Machine-learning estimates, not calculations

Compound & Functional & Remark & Work of separation [J/m²] \\
\hline
Ti$_{2}$AlC (0001)/AlInP$_{2}$ (100) [zincblende (110)] & ML-predicted r2SCAN+rVV10 & this method failed a lab check: work of separation & 3.02 \\
Mo$_{5}$Si$_{3}$ (110)/Al (110) & ML-predicted r2SCAN+rVV10 & - & 3.25 \\
Co$_{2}$FeAl (111)/InGaO$_{3}$ (10-12) & ML-predicted r2SCAN+rVV10 & this method failed a lab check: work of separation & 2.08 \\
GaF$_{3}$ (10-14)/Ag$_{2}$GeS$_{3}$ (110) & ML-predicted r2SCAN+rVV10 & - & 0.63 \\
Ti$_{3}$Se$_{4}$ (10-10)/Ca$_{3}$SnO (100) & ML-predicted r2SCAN+rVV10 & this method failed a lab check: work of separation & 1.23 \\
CaAg (111)/AgGaTe$_{2}$ (103) & ML-predicted r2SCAN+rVV10 & this method failed a lab check: work of separation & 1.4 \\
YGe (001)/TbAsO$_{4}$ (110) & ML-predicted r2SCAN+rVV10 & this method failed a lab check: work of separation & 1.16 \\
Pm-3m KHgF3(110) on Fd-3m C(111) & ML-predicted r2SCAN+rVV10 & - & 2.23 \\
LaRh$_{2}$ (111)/CuAu$_{3}$ (111) & ML-predicted r2SCAN+rVV10 & - & 2.82 \\
LaOCl (001)/Ba$_{2}$MgWO$_{6}$ (100) & ML-predicted r2SCAN+rVV10 & - & 0.61 \\
Nb$_{5}$Ge$_{3}$ (101)/Ag$_{2}$O$_{3}$ (010) & ML-predicted r2SCAN+rVV10 & this method failed a lab check: work of separation & 8.35 \\
ScS (100)/Y$_{2}$BiO$_{2}$ (103) & ML-predicted r2SCAN+rVV10 & - & 1.04 \\
Cu$_{3}$Au (110)/Pd$_{4}$S (100) & ML-predicted r2SCAN+rVV10 & - & 3.32 \\
NbAs$_{2}$ (10-1)/Ti$_{2}$O$_{3}$ (11-20) & ML-predicted r2SCAN+rVV10 & - & 1.18 \\
Al-terminated Ti$_{2}$AlC (0001) with a Ni (001) overlayer & ML-predicted r2SCAN+rVV10 & this method has passed no lab check, and failed one on pairs that react & 4.68 \\
Pa-3 ZnSe2(110) on P-3m1 TiS2(0001) & ML-predicted r2SCAN+rVV10 & - & 0.28 \\